Machine-learning estimates, not calculations

crystal & symmetry & case & functional & remark & result \\
\hline
wurtzite aluminum nitride & - & selenium–vacancy pair moving on the nitrogen sublattice, 2+ charge state & ML-estimated DFT-r2SCAN & - & migration barrier 4.89 eV \\
4H-silicon carbide & - & complex of substitutional scandium on the carbon site and interstitial silicon & ML-DFT-HSE06 & - & binding energy (positive if they attract) (Sc_C(+1) + Si_i(+2) → Sc_C–Si_i(+3)) 1.4 eV \\
monoclinic hafnium oxide & - & boron hopping between interstitial positions, 1- charge state & surrogate DFT-HSE06 & - & migration barrier 1.97 eV \\
tetragonal tin monoxide & - & antimony hopping between interstitial positions, 1+ charge state & ML-estimated DFT-r2SCAN & - & migration barrier 0.76 eV \\
rhombohedral lanthanum aluminate & R$\bar{3}$c, no. 167 & complex of substitutional gallium on the lanthanum site and a chlorine interstitial defect & estimated DFT-HSE06 & - & binding energy (positive if they attract) (Fermi level at mid-gap) 1.03 eV \\
wurtzite ZnO & P63mc & Ca on Zn's site next to Ga on Zn's site & ML-estimated DFT-HSE06 & - & binding energy (positive if they attract) (between neutral defects) 0.05 eV \\
h-BN & P63/mmc & N on B's site next to Si on N's site & ML-predicted DFT-HSE06 & shallow levels aren't counted & transition level above valence band (0/-1) 3.77 eV \\
diamond cubic Si & Fd-3m & Ca on Si's site next to interstitial N & ML-predicted DFT-HSE06 & - & binding energy (positive if they attract) (Ca_Si(0) + N_i(+1) → Ca_Si–N_i(+1)) 1.65 eV \\
zinc-blende InP & F-43m & As on In's site next to Li on In's site & surrogate DFT-HSE06 & - & binding energy (positive if they attract) (As_In(+1) + Li_In(-2) → As_In–Li_In(-1)) 0.7 eV \\
zinc-blende gallium antimonide & - & titanium hopping between interstitial positions, 1+ charge state & estimated DFT-r2SCAN & - & migration barrier 1.32 eV \\
monoclinic gallium oxide & - & complex of substitutional hafnium on the gallium site and a beryllium interstitial defect & ML-predicted DFT-HSE06 & shallow levels aren't counted & transition level below conduction band (+3/+1) 0.57 eV \\
monoclinic zirconia & - & complex of substitutional chlorine on the oxygen site and a cobalt interstitial defect & ML-estimated DFT-HSE06 & shallow levels aren't counted & transition level above valence band (+2/+1) 3.74 eV \\
diamond-cubic germanium & Fd$\bar{3}$m, no. 227 & complex of a chlorine substitutional and a nickel interstitial defect & ML-DFT-HSE06 & - & binding energy (positive if they attract) (between neutral defects) 0.61 eV \\
diamond-cubic carbon & - & zinc hopping between interstitial positions, 2+ charge state & ML-predicted DFT-HSE06 & - & migration barrier 1.29 eV \\
zinc-blende SiGe & F-43m & Au on Ge's site next to interstitial K, an ordered alloy & estimated DFT-HSE06 & - & binding energy (positive if they attract) (Fermi level at the valence band's top) 0.33 eV \\
CuAu-I ordered InGaAs2 & P-4m2 & Mg on In's site next to Sr on In's site, an ordered alloy & surrogate DFT-HSE06 & - & binding energy (positive if they attract) (between neutral defects) -0.02 eV \\